Output of a DFT surrogate (not simulated directly):

Compound	Theory	Remark	Valence band offset of the first layer with respect to the second layer [eV]
interface of GaSb with Al₀.₆₈₇₅Ga₀.₃₁₂₅As₀.₄₃₇₅Sb₀.₅₆₂₅ on a (001) InAs substrate	ML-HSE06 + spin-orbit coupling	this method failed a lab check	0.46
interface of In₀.₆₈₇₅Ga₀.₃₁₂₅As₀.₈₇₅Sb₀.₁₂₅ with Al₀.₁₈₇₅Ga₀.₈₁₂₅Sb on a (001) Al₀.₇₅Ga₀.₂₅Sb substrate	ML-HSE06 + spin-orbit coupling	this method failed a lab check	-0.26
interface of GaAs with Cd₀.₁₂₅Mg₀.₈₇₅S₀.₆₂₅Se₀.₃₇₅ on a (001) InP substrate	ML-HSE06 + spin-orbit coupling	this method failed a lab check	2.00
interface of Zn₀.₅Cd₀.₅Se with Al₀.₈₁₂₅Ga₀.₁₈₇₅Sb on a (001) InP substrate	ML-HSE06 + spin-orbit coupling	this method failed a lab check	-1.48
interface of GaP₀.₆₈₇₅Sb₀.₃₁₂₅ with Al₀.₈₁₂₅Ga₀.₁₈₇₅As on a (001) Si₀.₈₇₅Ge₀.₁₂₅ substrate	ML-HSE06 + spin-orbit coupling	this method failed a lab check	0.68
interface of Si₀.₉₆₈₇₅Ge₀.₀₃₁₂₅ with AlAs₀.₈₁₂₅P₀.₁₈₇₅ on a (001) Ge substrate	ML-HSE06 + spin-orbit coupling	this method failed a lab check	0.52
interface of In₀.₀₆₂₅Ga₀.₉₃₇₅As with In₀.₃₇₅Ga₀.₆₂₅P on a (001) GaP substrate	ML-HSE06 + spin-orbit coupling	this method failed a lab check	0.57
interface of Al₀.₀₆₂₅In₀.₉₃₇₅As₀.₈₁₂₅Sb₀.₁₈₇₅ with Al₀.₇₅Ga₀.₂₅As on a (001) In₀.₈₁₂₅Ga₀.₁₈₇₅P substrate	ML-HSE06 + spin-orbit coupling	this method failed a lab check	0.75
interface of In₀.₁₈₇₅Al₀.₈₁₂₅N with Al₀.₅Ga₀.₅N on a (101̄0) ZnO substrate	ML-HSE06 + spin-orbit coupling	this method failed a lab check	-0.10
interface of In₀.₅Ga₀.₅P with GaP on a (001) GaP substrate	ML-HSE06 + spin-orbit coupling	this method failed a lab check	0.21
interface of Al₀.₈₇₅Ga₀.₁₂₅As₀.₆₂₅Sb₀.₃₇₅ with InAs₀.₂₅P₀.₇₅ on a (001) InP substrate	ML-HSE06 + spin-orbit coupling	this method failed a lab check	0.27
interface of In₀.₂₅Ga₀.₇₅As₀.₁₈₇₅Sb₀.₈₁₂₅ with In₀.₈₁₂₅Ga₀.₁₈₇₅As₀.₁₈₇₅P₀.₈₁₂₅ on a (001) In₀.₈₇₅Ga₀.₁₂₅As substrate	ML-HSE06 + spin-orbit coupling	this method failed a lab check	0.79